Output of a DFT surrogate for possibly hypothetical materials (not simulated directly)

Compound  Space group  Functional  Remark  Highest-frequency Γ mode without LO–TO splitting [cm-1]
EuTa6O16  Amm2  ML-r²SCANh  without LO-TO splitting  952
In7Cu8Au16  R3  ML-r2SCAN  without LO-TO splitting  187